Calculated results with some random noise added

HfO2 (space group Pca21), Al on Hf's site next to Si on Hf's site by approximate hybrid DFT (HSE06) => binding energy E_b for Al(Hf)^{0} + Si(Hf)^{0} ⇌ (Al(Hf)-Si(Hf))^{0} (isolated defects minus complex) 0.57 eV